These calculated values have been blurred a little, so none is exact

Formula & Symmetry & Case & Theory & Migration barrier (along [0 0 1]) [eV] \\
\hline
HfSiO4 & I41/amd & interstitial platinum diffusion, zircon-type, charge +2 & approximate r2SCAN & 1.64 \\